Machine-learning estimates (not first-principles results):

[ML-r²SCAN] AgMg(CO3)2 (space group P-1): hole mass = 5.2 m_e
[ML-r2SCAN+rVV10] Ba3SiO5 (space group P4/ncc), (101) surface: surface energy = 0.95 J/m²
[ML-r²SCAN] amorphous Si78Ta11Al11 oxide (remark: a learned potential made the glass): formation energy = -2.93 eV/atom
[ML-r2SCAN+rVV10] C14H18Br4GePd2 (space group C2/m): predicted band gap = 1.77 eV
[ML-r2SCAN+rVV10] C17H12F4O (space group P-1), (010) surface: surface energy = 0.10 J/m²
[ML-r2SCAN with HSE06 band edges] Cd5OS4 (space group I-4m2, no. 119), point defect Cu_Cd (remark: further charges may be stable): transition level above valence band (+1/0) = 0.54 eV
[ML-HSE] Ga2AlSb3 (space group I-4m2), Mg on Al's site (remark: further charges may be stable): transition level above valence band (0/-1) = 0.01 eV
[ML-r2SCAN+rVV10 with HSE06 band edges] interface between Sb(0001) and zircon-structured HfSiO4(100): electron barrier = 2.67 eV
[ML-r²SCAN] Ru3Co(010) surface (space group Pmmn, no. 59): surface energy = 2.80 J/m²
[ML-r2SCAN+U] LuNbO4 (space group P-1) (remark: without LO-TO splitting): top optical phonon = 843 cm⁻¹
[ML-r²SCAN] SrCuF5 (space group C2/m): bulk modulus = 59 GPa
[ML-r²SCAN] Mg3BeCdHg2Te7 (space group Cm), temperature: 300: mean lattice thermal conductivity with one isotope of each element at 300 K by the Boltzmann equation in r2SCAN = 1.35 W/(m K)
[ML-r2SCAN+rVV10 with HSE06 band edges] MoSi2(110) contact to monolayer HfS2 (remark: this method failed a lab check): electron barrier = 0.27 eV
[an ML model of a learned potential] amorphous aluminum germanium magnesium oxide (Ge/(Al+Ge+Mg) = 0.41, Mg/(Al+Ge+Mg) = 0.13): density = 3.30 g/cm³
[ML-HSE] LuPO3 (space group Pnma, no. 62): energy of formation = -2.73 eV per atom
[ML-r2SCAN+rVV10] Zr17H10ClF4N3 (space group P-1, no. 2): predicted band gap = 0.00 eV